Estimates, from a fitted model

# ML-estimated band gap [eV]; ML-estimated formation enthalpy [eV per atom]; ML-estimated atomic volume [Å³]; ML-estimated linear thermal expansion coefficient [10⁻⁶/K]; ML-estimated bulk modulus K [GPa]
V2AgInO7 (P21/c), 2.22 -1.98 13.8 6.0 76
V2YbLaO8, 3.39 -3.18 13.9 4.8 121
NaLu7Se11, 2.05 -1.96 26 10 62
Mg0.9Mn0.1Cu2SiS4, 2.97 -0.88 18.9 8 87
Al6O16S0.99Se0.01Sr4, 6.09 -3.23 15.5 7.9 85
Sm0.04Tb1.96O3, 4.56 -3.85 15.4 9 146
CdSb4S8 (C2/c), 1.69 -0.34 24 17 28.7
K3Zn3Si3P7, 1.96 -0.52 22 14 45.3
Na0.7K0.3AsSe2 (Cc), 1.91 -0.62 27 28 18.1
Cs0.97Tl0.03MgCl3, 8.06 -2.33 28 34 20.3
antimony nitride, 1.38 0.20 16.9 11 51
Ba0.7Sr0.3CaTi2O6 (Pnma), 3.32 -3.45 11.9 12 159
Tl2LaP2S7, 2.79 -0.89 25 16 27.8
Cu2Cd0.2Zn0.8GeS2Se2, 1.79 -0.50 21 10 73
Mn0.1Ca0.9I2, 4.93 -1.75 40 26 16.8
NaAgS, 1.68 -0.70 20 27 44.8
Pb2PtRb2Br8, 2.05 -1.14 34 35 14.0
Ir0.9Rh0.1I3, 1.30 -0.22 33 22 21.2
Ba2LaSbHgO7, 3.05 -2.53 16.1 10 107
Co3Te2MoO10, 2.81 -1.42 13.3 13 64
Pt4Eu4K5O16F, 2.12 -2.09 14.9 12 98
Rh2SrO4, 1.69 -1.67 11.6 9 174
Bi2SeBr2O11, 3.79 -0.57 15.1 22 47.9
BiSnB0.4Sc0.6S4, 1.34 -0.78 23 12 36.2
NiSrLu2O5, 2.44 -3.08 12.6 11 148
Mg0.9Zn0.1F2, 11.07 -3.76 10.8 11 101
Mg0.7Fe0.3GeN2, 2.84 -0.60 11.8 4.9 160
KFe2Sb3Pb4O15, 2.26 -1.58 14.2 10 99
BaTaS2N, 1.30 -1.64 21 12 76
Y0.9Ho0.1VO3, 1.60 -3.31 11.3 10 178
Mg0.005Pt0.995O2, 1.41 -0.58 10.8 4.2 228
Sb0.7Bi0.3SeI, 1.45 -0.30 31 23 22.3